Estimated by a model fitted to DFT

With ML-estimated HSE06, we obtain for Se on O's site next to interstitial Fe in monoclinic HfO2 a stabilization energy of the pair in Se_O(0) + Fe_i(-1) → Se_O–Fe_i(-1) of 0.6 eV.

With estimated HSE06, we obtain for W on the Zr site beside In replacing a Zr atom in monoclinic ZrO2 a binding energy (positive if they attract) (In_Zr(-1) + W_Zr(+1) → In_Zr–W_Zr(0)) of 0.35 eV.

With surrogate HSE06, we obtain for Hf at a site normally held by Ga in the first coordination shell of one Nb atom in place of a host Ga atom in wurtzite GaN a complex binding energy for total charge +2 of -0.24 eV.

Calculations on interstitial C next to interstitial F in β-Ga2O3 (C2/m) with ML-predicted HSE06 yield a complex binding energy, C_i(+2) + F_i(-1) → C_i–F_i(+1) of 1.59 eV.

Calculations on a complex of one N atom in place of a host O atom and C occupying one Al site at nearest-neighbour separation in θ-Al2O3 (C2/m) with estimated HSE06 yield a binding energy, neutral complex from neutral partners of 4.53 eV.

Calculations on substitutional P on the B site as a nearest neighbour of the Ga_B substitutional defect in cubic BN with ML-HSE06 yield a binding energy (Fermi level at the valence band's top) of 0.01 eV.

Calculations on Be replacing a Si atom next to Ge on the Si site in diamond cubic Si (Fd-3m) with surrogate HSE06 yield a binding energy for all-neutral constituents of -0.01 eV.